A fitted model's guesses for known or invented materials (not first-principles results)

Q: What does ML-r²SCAN+rVV10 and r²SCAN give for monoclinic V₇Nb₅O₃₀ (space group Pm)?
A: The second-order elastic constant C66 is 47.0 GPa.

Q: What does ML-r2SCAN give for tetragonal LaCu₁₅Si₁₀GePd₂ (space group P4/nmm)?
A: The second-order elastic constant C66 is 57.8 GPa.

Task: estimate the ML-r2SCAN result for orthorhombic Ga₃Pd₂Rh₃ (space group Immm).
Answer: second-order elastic constant C66 85.9 GPa

Q: What does ML-r2SCAN give for monoclinic Ta₂Ba₂O₇ (space group C2/m)?
A: The second-order elastic constant C66 is 16.3 GPa.

Q: What does ML-r2SCAN give for tetragonal GaNi₄La₂Ge₃ (space group P-4m2)?
A: The second-order elastic constant C66 is 29.3 GPa.

Q: What does ML-r2SCAN give for orthorhombic Pd₆Ag₃Ga₃CaBa₂ (space group Imma)?
A: The second-order elastic constant C66 is 28.0 GPa.

Q: What does ML-r2SCAN give for YbCoGa5 (space group P4/mmm)?
A: The second-order elastic constant C66 is 53.8 GPa.

Q: What does ML-r2SCAN give for tetragonal BeCu₄Ca₂Ge₃ (space group P-4m2)?
A: The second-order elastic constant C66 is 35.9 GPa.

Q: What does ML-r2SCAN give for monoclinic InZr₄Y₂Ge₃ (space group Pm)?
A: The second-order elastic constant C66 is 76.2 GPa.

Task: estimate the ML-r2SCAN result for tetragonal In₂Au₉Mg (space group P4/mmm).
Answer: second-order elastic constant C66 23.0 GPa

Q: What does ML-r²SCAN+rVV10 give for monoclinic C₄H₁₀ZnCl₄F₆N₂ (space group C2/c)?
A: The second-order elastic constant C66 is 8.4 GPa.

Task: estimate the ML-r2SCAN result for AlIrZn2 (space group Cmcm).
Answer: second-order elastic constant C66 56.7 GPa

Task: estimate the ML-r2SCAN result for monoclinic ZnAgLa₄ (space group C2/c).
Answer: second-order elastic constant C66 16.0 GPa

Q: What does ML-r2SCAN give for monoclinic Zn₁₁NiZr (space group C2/m)?
A: The second-order elastic constant C66 is 59.1 GPa.

Task: estimate the ML-r²SCAN+U result for monoclinic WPtMn₂O₆ (space group C2/m).
Answer: second-order elastic constant C66 32.7 GPa

Task: estimate the ML-r2SCAN result for tetragonal Ba₂Cr₅P (space group I4/mcm).
Answer: second-order elastic constant C66 30.5 GPa

Task: estimate the ML-r²SCAN and HSE06 result for Er3La13O24 (space group C2).
Answer: second-order elastic constant C66 49.5 GPa

Q: What does ML-r2SCAN give for orthorhombic AgK₃O₂ (space group Ibam)?
A: The second-order elastic constant C66 is 17.9 GPa.

Q: What does ML-r2SCAN give for monoclinic SnPdSr (space group C2/m)?
A: The second-order elastic constant C66 is 21.8 GPa.

Q: What does ML-r2SCAN give for monoclinic TiNi₃K₂F₁₂ (space group P2₁/c)?
A: The second-order elastic constant C66 is 26.9 GPa.

Q: What does ML-r2SCAN give for tetragonal Pd₄Ti (space group I4/m)?
A: The second-order elastic constant C66 is 87.5 GPa.

Task: estimate the ML-r2SCAN result for monoclinic CuNaCsAs₂O₇ (space group P2₁).
Answer: second-order elastic constant C66 18.3 GPa

Task: estimate the ML-r2SCAN result for tetragonal Ni₁₄Zn₅Sc₃Eu₃K₉ (space group P-42m).
Answer: second-order elastic constant C66 20.1 GPa

Q: What does ML-r2SCAN give for monoclinic As₆PdPtRh₈ (space group Pm)?
A: The second-order elastic constant C66 is 73.0 GPa.

Task: estimate the ML-r2SCAN result for Pd4Al4B (space group I4/mmm).
Answer: second-order elastic constant C66 44.6 GPa

Q: What does ML-r²SCAN+rVV10 give for orthorhombic GaY₃Se₂ (space group Immm)?
A: The second-order elastic constant C66 is 33.9 GPa.

Q: What does ML-r2SCAN give for tetragonal Pd₁₀Ni₁₅Ga₄V₃Se₃ (space group P4/mmm)?
A: The second-order elastic constant C66 is 72.0 GPa.

Task: estimate the ML-r2SCAN result for orthorhombic Ir₂Yb (space group Imma).
Answer: second-order elastic constant C66 78.7 GPa

Q: What does ML-r2SCAN give for orthorhombic Sn₂Rh₅Ca (space group Immm)?
A: The second-order elastic constant C66 is 53.7 GPa.

Task: estimate the ML-r²SCAN+rVV10 result for triclinic Ni₂₈ScHfSm₇P₁₆ (space group P1).
Answer: second-order elastic constant C66 77.6 GPa

Q: What does ML-r2SCAN give for orthorhombic Te₅Al₆ (space group Immm)?
A: The second-order elastic constant C66 is 22.1 GPa.

Task: estimate the ML-r2SCAN result for tetragonal Co₅VAs (space group P4/mmm).
Answer: second-order elastic constant C66 114.6 GPa